According to ML-r2SCAN+rVV10, TlPb₃Se₄ (Cmmm) has a density of 8.3 g/cm³. At the ML-DFT-r2SCAN level, Sr15B12Te2SeO42 (R3) shows a mean sound speed of 3.1 km/s. At the ML-r2SCAN + SOC level, C₉H₇N₃ (P-1) shows a conduction spin splitting of 0 meV. At the ML-DD-RSH-CAM level, arsenic incorporated on the selenium sublattice in Ag₂SnSe₂O (Cmc2₁) (remark: further charges may be stable) shows a transition level below conduction band (0/-1) of 0.3 eV. According to ML-DFT-r2SCAN, NaYMnO₄ (Pbcm) (T/K = 300) has a four phonon percent of heat carrying phonons scattering of 12. According to ML-r2SCAN+rVV10, BaZnVF (I-4m2) has a reflectance (550 nm) of 44 %. At the ML-DFT-r2SCAN level, Y2Ni9Ga (Cmmm) shows a spin polarisation of current of 12 %. At the ML-r2SCAN+rVV10 level, KCoSeS (I2₁2₁2₁) shows a magnetisation of 0.00 T. At the ML-r2SCAN+D4 level, Ti₆(NH₂)₂As₅ (C2/m) shows a magnetic moment of 0.00 μB per atom. At the ML-DFT-r2SCAN level, Mg₃Zn₂Co₂Ir₂ (R-3m) shows a resistivity times mean free path along best axis of 15 ×10⁻¹⁶ Ω m². According to ML-DFT-r2SCAN, NiZnSiO₄ (I2₁2₁2₁) has a density of 5.0 g/cm³. According to ML-DFT-r2SCAN, Rb2C3O3N3H (Cmcm) has a cohesive energy of 5.1 eV/atom.